Estimated by a model fitted to DFT

When the (As_Si + W_Hf) complex in hafnon (HfSiO4) is calculated with ML-predicted DFT-HSE06 (remark: shallow levels aren't counted), the transition level above valence band (-2/-3) is 6.43 eV.

We ran surrogate DFT-HSE06 on the (Mg_Al + Mg_Al) complex in alpha-Al2O3 (remark: shallow levels aren't counted) and found that its transition level above valence band (0/-1) is 0.9 eV.

When the arsenic–vacancy pair moving on the selenium sublattice in zincblende ZnSe (1+ charge state) is calculated with ML-DFT-r2SCAN, the migration barrier is 1.62 eV.

When the (V_Hf + Na_i) complex in m-HfO2 is calculated with surrogate DFT-HSE06 (remark: shallow levels aren't counted), the transition level above valence band (0/-1) is 1.54 eV.

When Co_i migration in anatase TiO2 (1+ charge state) is calculated with ML-estimated DFT-HSE06, the migration barrier is 0.83 eV.

When F_i migration in 3C-SiC (1+ charge state) is calculated with ML-predicted DFT-r2SCAN, the migration barrier is 2.31 eV.

We ran surrogate DFT-HSE06 on the (B_C + Si_C) complex in cubic C (Fd-3m) and found that its binding energy (positive if they attract) (between neutral defects) is 0.29 eV.

We ran surrogate DFT-HSE06 on Be on Si's site next to Ga on Si's site in diamond cubic Si (Fd-3m) and found that its binding energy (positive if they attract) (Be_Si(-2) + Ga_Si(-1) → Be_Si–Ga_Si(-3)) is -1.13 eV.